Surrogate-model predictions

Calculations on Au atom at an interstitial site in charge state -1 in YOF (rhombohedral) with ML-predicted r2SCAN yield a kinetic barrier to long-range diffusion of 1.34 eV.

With ML-predicted HSE06, we obtain for an extra, interstitial N atom beside substitutional Ga on the O sublattice in β-Ga2O3 a binding energy when E_F lies at the conduction band's bottom of 0.51 eV.

With ML-estimated DFT-HSE06, we obtain for a pair made of W incorporated on the Hf sublattice and the vanadium interstitial in ferroelectric orthorhombic hafnium dioxide (remark: shallow levels aren't counted) a transition level above valence band (+5/+4) of 2.25 eV.

Calculations on the P_N-Y_Al pair in wurtzite AlN with ML-HSE06 (remark: shallow levels aren't counted) yield an energy of the +1/0 transition above the valence band top of 1.33 eV.

Calculations on interstitial As next to interstitial Cr in zinc-blende GaAs (F-43m) with ML-HSE06 yield a binding energy (positive if they attract) (As_i(-1) + Cr_i(+1) → As_i–Cr_i(0)) of 1.23 eV.

Calculations on Mn_int carrying total charge +2 in Si (diamond-cubic) with ML-r2SCAN yield a rate-limiting migration barrier of 0.8 eV.

With ML-predicted HSE06, we obtain for a complex of Na in place of one Ga atom and Sc at an In site in InGaZnO4 (P2/m) (an ordered alloy) a binding energy for Na_Ga(+1) + Sc_In(0) → Na_Ga–Sc_In(+1) of 0.23 eV.

With ML-estimated HSE06, we obtain for C in place of one O atom next to F replacing an O atom in alpha-BeO (remark: shallow levels aren't counted) a E(+3/+2) − E_VBM of 1.84 eV.